We used a machine-learned model to estimate what the named method would give for every value below; these are not calculations or measurements. Some random noise has been added.

Note on the silver interstitial neighboring a sodium substitutional on silicon (Agᵢ–Na_Si) in alpha-quartz silicon(IV) oxide: pair binding energy (energy released on pairing) for neutral defects with ML-HSE06 is about 8.3 eV.
Here the interface segregation energy (lowest-energy interface site minus semiconductor bulk site) for the Co interstitial at the interface of Si(110) with an overlayer of ZrW$_2$ (relaxed from COD 1540828) (remark: an idealized interface) is given by ML-r2SCAN as about -1.8 eV.
As for the C–Mg complex (C<sub>i</sub>–Mg<sub>Si</sub>) in 4H-silicon carbide, the pair binding energy (positive = bound) for neutral defects with ML-HSE06 comes out at about 1.6 eV.
Estimated binding energy (positive if they attract) (between neutral defects) for a silver–antimony defect pair (Ag$_{\mathrm{Sc}}$–Sb$_{\mathrm{Sc}}$) in C-type Sc$_2$O$_3$ (ML-HSE06): 5.5 eV.
ML-r2SCAN work of separation (relaxed separated slabs minus the joined interface, per unit area, with the impurity on its preferred side) for an overlayer of In(101) on LiF(110) with 6.0 atoms/nm² of H at the buried interface (remark: not checked against measurements): 0.22 J/m^2.
Entry for a single Pt interstitial at the buried interface of NiGe (MnP type)-covered Si(001) (remark: an idealized interface): ML-r2SCAN interfacial segregation energy = -2.5 eV.
What does ML-r²SCAN+rVV10 give for the interfacial work of separation of Mg(0001) on ZrC(001) with 0.43 ML of C where the two meet (remark: this method has passed no lab check, and failed one on pairs that react)? 1.7 J/m^2.
In ML-HSE06, the binding energy (positive if they attract) (between neutral defects) associated with a boron–arsenic defect pair (B_Al–As_Al) in alpha-aluminium oxide (R-3c) is about 1.86 eV.
We consider the vacancy-dopant cluster SeV in Si after capturing Ti at an interstitial site, for which the ML-HSE06 neutral-interstitial binding energy is 2.69 eV.
ML-HSE06 binding energy (positive means attraction) for neutral defects for interstitial Li next to interstitial Nb in diamond cubic Si (Fd-3m): about 0.81 eV.
The ML-HSE06 number for the pair binding energy (positive means attraction) for neutral defects of a complex of fluorine in an interstitial position and silver in an interstitial position in o-hafnium oxide (Pca21, #29) is 4.25 eV.
At the ML-r2SCAN level, the solute segregation energy (energy with the dopant at its preferred interface site less that with it in the semiconductor) for substitutional S at the interface of Si(001) with an overlayer of Ba (remark: an idealized interface) is about -2.3 eV.
[ML-HSE06] The pair dissociation energy (energy needed to split the neutral pair into isolated neutral defects) for ML MoSe$_2$ with one Zr atom in place of a host Mo atom sitting right next to the As_Se substitutional defect is 0.82 eV.
The table lists the ML-r2SCAN work of separation after relaxation for Li(110) bonded to AlN(11$\bar{2}$0) with an amount of F equivalent to 1.08 ML in between (remark: not checked against measurements) as 2.1 J/m^2.
The ML-r2SCAN segregation energy for the Ti$_3$Rh$_5$ (relaxed from COD 1523696)/Si(110) interface with the In_Si substitutional defect (remark: an idealized interface) is -1.7 eV.
